Estimated by a model fitted to DFT

orthorhombic Pd3S(110) deposited on α-Ta(110)
functional: ML-predicted r2SCAN+rVV10
work of separation per unit area: 4.64 J m-2

orthorhombic Y4C5(010) deposited on A15 Nb3Te(100)
functional: ML-predicted r2SCAN+rVV10
work of separation per unit area: 3.06 J m-2

tetragonal YSi2(103) deposited on cubic CuBr(110)
functional: ML-predicted r2SCAN+rVV10
remark: this method failed a lab check: work of separation
work of separation per unit area: 0.84 J m-2

P-42m AgIn5Se8(001) on I4/mmm Ba2SnO4(001)
functional: ML-predicted r2SCAN+rVV10
work of separation per unit area: 0.49 J m-2

orthorhombic YSi(010) deposited on wurtz-stannite Cu2HgSiS4(010)
functional: ML-predicted r2SCAN+rVV10
remark: this method failed a lab check: work of separation
work of separation per unit area: 1.48 J m-2

hexagonal Pt2B(0001) deposited on tetragonal Bi2OS2(001)
functional: ML-predicted r2SCAN+rVV10
remark: this method failed a lab check: work of separation
work of separation per unit area: 1.18 J m-2

P6222 TaGe2(10-10) on P21/c La2SiO5(100)
functional: ML-predicted r2SCAN+rVV10
remark: this method failed a lab check: work of separation
work of separation per unit area: 1.4 J m-2

orthorhombic Cr3C2(001) deposited on orthorhombic PdSi(111)
functional: ML-predicted r2SCAN+rVV10
work of separation per unit area: 3.89 J m-2

TiSi2(001) (Fddd) deposited on rhombohedral RbLuSe2(10-14)
functional: ML-predicted r2SCAN+rVV10
remark: this method failed a lab check: work of separation
work of separation per unit area: 0.91 J m-2

rhombohedral PdCoO2(01-12) deposited on tetragonal V8N(110)
functional: ML-predicted r2SCAN+rVV10
work of separation per unit area: 4.36 J m-2

tetragonal MoSi2(001) deposited on orthorhombic Bi2SiO5(110)
functional: ML-predicted r2SCAN+rVV10
remark: this method failed a lab check: work of separation
work of separation per unit area: 1.48 J m-2

hcp Er(0001) deposited on cubic ZrMo2(110)
functional: ML-predicted r2SCAN+rVV10
work of separation per unit area: 3.49 J m-2

I41/amd YSi2(001) on I-43m Ca4Al6O13(100)
functional: ML-predicted r2SCAN+rVV10
remark: this method failed a lab check: work of separation
work of separation per unit area: 0.73 J m-2

hexagonal Nb2AlC(0001) deposited on cubic PbS(111)
functional: ML-predicted r2SCAN+rVV10
remark: this method failed a lab check: work of separation
work of separation per unit area: 2.44 J m-2

Fddd TiGe2(111) on P63/mmc AuSn(10-10)
functional: ML-predicted r2SCAN+rVV10
work of separation per unit area: 1.31 J m-2

Pm-3m Ti3AlC(100) on I4/mcm Hf2Si(001)
functional: ML-predicted r2SCAN+rVV10
work of separation per unit area: 4.11 J m-2